* BLaN2 (space group No. 2), calculated at 300 K: ML-r2SCAN lattice contribution to the thermal conductivity 4 W/(m K)
* Ba2Mn2S5 (space group No. 12), calculated at 300 K: ML-r2SCAN+rVV10 lattice thermal conductivity at a crystallite size of 100 nm 1.4 W/(m K)
* B6HfTa2 (space group No. 191): ML-r2SCAN daylight transmission at 10 nm thickness 32 %
* Al3Sc(111) on Pb-ended PbTiO3(100) (tetragonal perovskite structure): ML-r2SCAN+rVV10 interfacial distance 2.4 angstrom
* FeGaSi (space group No. 107): ML-r2SCAN stiffness matrix element C44 106 GPa
* O8SnSrTc2 (space group No. 82): ML-r2SCAN effective hole mass for density of states calculations 8 mₑ
* CrSe2Tl (space group No. 160): ML-r2SCAN+rVV10 shifted to the HSE06 gap absorption threshold for vertical transitions at α = 10 μm⁻¹ 1.9 eV
* MgSr2Y3Zn2 (space group No. 8): ML-r2SCAN intensity reflection coefficient at 633 nm 56 %